Surrogate-model predictions for possibly hypothetical materials (not first-principles results).

Calculations on TaCr2 on Ge(001) with ML-r2SCAN with HSE06 band edges (remark: this method failed a lab check) yield an electron barrier of 0.5 eV. Calculations on CuAlSnS4 [I-4] with ML-r2SCAN+rVV10 yield a hole mass of 1.9 m_e.